# Surrogate-model predictions for known or invented materials (not calculations)

When the MgTe/ZnTe heterojunction, strained to CdTe (001) is calculated with ML-HSE06 with spin–orbit coupling (remark: this method failed a lab check), the electron barrier from MgTe into ZnTe is -0.6 eV.
When the In0.875Ga0.125As/In0.375Al0.625As heterojunction, strained to Al0.875Ga0.125Sb (001) is calculated with ML-HSE06 with spin–orbit coupling (remark: this method failed a lab check), the electron barrier from In0.875Ga0.125As into In0.375Al0.625As is 0.8 eV.
We ran ML-HSE06 with spin–orbit coupling on the In0.1875Al0.375Ga0.4375As/Zn0.8125Cd0.1875S0.5625Te0.4375 heterojunction, strained to In0.1875Ga0.8125As (001) (remark: this method failed a lab check) and found that its electron barrier from In0.1875Al0.375Ga0.4375As into Zn0.8125Cd0.1875S0.5625Te0.4375 is 0.1 eV.
We ran ML-HSE06 with spin–orbit coupling on the In0.0625Al0.625Ga0.3125As0.9375P0.0625/GaAs0.3125Sb0.6875 heterojunction, strained to InAs0.5625P0.4375 (001) (remark: this method failed a lab check) and found that its electron barrier from In0.0625Al0.625Ga0.3125As0.9375P0.0625 into GaAs0.3125Sb0.6875 is -0.1 eV.
We ran ML-HSE06 with spin–orbit coupling on the Si0.90625Ge0.0625Sn0.03125/Zn0.9375Mg0.0625Se heterojunction, strained to Ge (110) (remark: this method failed a lab check) and found that its electron barrier from Si0.90625Ge0.0625Sn0.03125 into Zn0.9375Mg0.0625Se is 0.3 eV.
We ran ML-HSE06 with spin–orbit coupling on the GaAs0.375P0.625/In0.0625Al0.9375P heterojunction, strained to GaP (110) (remark: this method failed a lab check) and found that its electron barrier from GaAs0.375P0.625 into In0.0625Al0.9375P is -0.5 eV.
When the In0.625Ga0.375As0.9375P0.0625/AlAs0.0625Sb0.9375 heterojunction, strained to InAs (001) is calculated with ML-HSE06 with spin–orbit coupling (remark: this method failed a lab check), the electron barrier from In0.625Ga0.375As0.9375P0.0625 into AlAs0.0625Sb0.9375 is 1.3 eV.
We ran ML-HSE06 with spin–orbit coupling on the AlAs0.9375Sb0.0625/AlP heterojunction, strained to ZnSe (001) (remark: this method failed a lab check) and found that its electron barrier from AlAs0.9375Sb0.0625 into AlP is -0.4 eV.
When the In0.5Al0.5As/In0.625Ga0.375As0.8125Sb0.1875 heterojunction, strained to InP (001) is calculated with ML-HSE06 with spin–orbit coupling (remark: this method failed a lab check), the electron barrier from In0.5Al0.5As into In0.625Ga0.375As0.8125Sb0.1875 is -0.5 eV.
We ran ML-HSE06 with spin–orbit coupling on Cd0.25Mg0.75S0.875Se0.125/Sn on Hg0.1875Zn0.8125S(001) (remark: this method failed a lab check) and found that its electron barrier from Cd0.25Mg0.75S0.875Se0.125 into Sn is -0.3 eV.
When the In0.3125Al0.3125Ga0.375N/GaN heterojunction, strained to GaN (0001) is calculated with ML-HSE06 with spin–orbit coupling (remark: this method failed a lab check), the electron barrier from In0.3125Al0.3125Ga0.375N into GaN is 0.5 eV.
We ran ML-HSE06 with spin–orbit coupling on the Si0.4375Ge0.5625/In0.25Al0.5Ga0.25P heterojunction, strained to Ge (110) (remark: this method failed a lab check) and found that its electron barrier from Si0.4375Ge0.5625 into In0.25Al0.5Ga0.25P is 0.2 eV.
When In0.1875Ga0.8125N/ZnO on ZnO(0001) is calculated with ML-HSE06 with spin–orbit coupling (remark: this method failed a lab check), the electron barrier from In0.1875Ga0.8125N into ZnO is 0.1 eV.
When the In0.5Al0.375Ga0.125As/In0.375Al0.625As0.75P0.25 heterojunction, strained to InP (001) is calculated with ML-HSE06 with spin–orbit coupling (remark: this method failed a lab check), the electron barrier from In0.5Al0.375Ga0.125As into In0.375Al0.625As0.75P0.25 is 0.4 eV.
We ran ML-HSE06 with spin–orbit coupling on the Si0.5Ge0.5/Si0.59375Ge0.28125Sn0.125 heterojunction, strained to Si0.78125Ge0.21875 (001) (remark: this method failed a lab check) and found that its electron barrier from Si0.5Ge0.5 into Si0.59375Ge0.28125Sn0.125 is -0.1 eV.
When the GaAs0.5P0.5/Al0.375Ga0.625As heterojunction, strained to GaAs (001) is calculated with ML-HSE06 with spin–orbit coupling (remark: this method failed a lab check), the electron barrier from GaAs0.5P0.5 into Al0.375Ga0.625As is 0.0 eV.
When the In0.125Ga0.875As0.6875Sb0.3125/In0.1875Al0.375Ga0.4375As heterojunction, strained to GaAs0.9375Sb0.0625 (001) is calculated with ML-HSE06 with spin–orbit coupling (remark: this method failed a lab check), the electron barrier from In0.125Ga0.875As0.6875Sb0.3125 into In0.1875Al0.375Ga0.4375As is 0.2 eV.
We ran ML-HSE06 with spin–orbit coupling on GaAs0.375P0.625/Al0.4375Ga0.5625As0.0625Sb0.9375 on GaP0.5Sb0.5(001) (remark: this method failed a lab check) and found that its electron barrier from GaAs0.375P0.625 into Al0.4375Ga0.5625As0.0625Sb0.9375 is 0.3 eV.
We ran ML-HSE06 with spin–orbit coupling on In0.25Al0.125Ga0.625As/MgS0.875Te0.125 on GaAs(001) (remark: this method failed a lab check) and found that its electron barrier from In0.25Al0.125Ga0.625As into MgS0.875Te0.125 is 0.6 eV.
We ran ML-HSE06 with spin–orbit coupling on the In0.5Al0.125Ga0.375As/In0.1875Ga0.8125As heterojunction, strained to In0.5625Al0.4375As (110) (remark: this method failed a lab check) and found that its electron barrier from In0.5Al0.125Ga0.375As into In0.1875Ga0.8125As is -0.2 eV.
When the InP/Zn0.8125Mg0.1875Te heterojunction, strained to In0.1875Ga0.8125Sb (001) is calculated with ML-HSE06 with spin–orbit coupling (remark: this method failed a lab check), the electron barrier from InP into Zn0.8125Mg0.1875Te is 1.1 eV.
When the Al0.625Ga0.375As0.5Sb0.5/AlSb heterojunction, strained to Al0.3125Ga0.6875As (001) is calculated with ML-HSE06 with spin–orbit coupling (remark: this method failed a lab check), the electron barrier from Al0.625Ga0.375As0.5Sb0.5 into AlSb is -0.3 eV.
When the Si0.46875Ge0.4375Sn0.09375/GaP0.3125Sb0.6875 heterojunction, strained to In0.25Ga0.75As (110) is calculated with ML-HSE06 with spin–orbit coupling (remark: this method failed a lab check), the electron barrier from Si0.46875Ge0.4375Sn0.09375 into GaP0.3125Sb0.6875 is 0.4 eV.
When the Al0.625Ga0.375As0.125Sb0.875/In0.0625Al0.9375As0.5625Sb0.4375 heterojunction, strained to Al0.5625Ga0.4375Sb (001) is calculated with ML-HSE06 with spin–orbit coupling (remark: this method failed a lab check), the electron barrier from Al0.625Ga0.375As0.125Sb0.875 into In0.0625Al0.9375As0.5625Sb0.4375 is -0.3 eV.